Estimates, from a fitted model

For each compound: ML-estimated formation energy [eV/atom]; ML-estimated volume per atom [Å³ per atom]; ML-estimated melting point [K]; ML-estimated Debye temperature [K]; ML-estimated shear modulus μ [GPa]
Ag3P 0.03 17.45 953 203 25.1
YbEuGe4O7 -2.25 15.04 1353 318 35.4
SmCoSe0.06O2.922 -2.59 11.04 1883 433 74
RbCoO2 -1.47 16.26 1419 308 27.3
O15Sb6Se2 -1.35 13.72 1147 321 36.5
SnCl4 -1.07 31.7 290 135 4.60
Gd2C2O2 -2.24 15.05 1970 302 37.1
La5Tl4 -0.49 31.3 1319 149 18.4
ZnS0.1O0.9 -1.73 12.78 1931 410 42.4
FeMoF6 -2.60 13.66 910 296 20.3
K4Gd3Os2Br21 -1.54 33.0 708 118 5.8
Rb6Mn3Sb2I18 -1.01 41.6 769 118 7.3
GeCl2 -0.91 26.0 415 184 9.1
Rb3Cd2Fe3Cl13 -1.57 26.6 756 188 9.8
HClO4 -0.26 12.62 246 244 6.9
Co0.45Ni0.55O -1.29 9.56 1961 528 79
S7Zr6 -1.76 18.74 2086 369 57
Ge3W5 (I4/mcm) 0.03 15.00 2090 368 107
AgRhF4 (P-6) -1.59 13.24 903 232 18.7
Fe0.92Cr0.08S0.91 -0.54 15.50 1382 334 38.2
H4IP (Pm-3m) -0.12 16.83 367 192 7.4
Cs12As4S13 (I-43m) -1.14 35.8 912 137 6.5
Y5Ni2 (C2/c) -0.28 25.8 1109 225 18.2
Na3AuSe2 (I4132) -0.95 25.5 960 179 11.2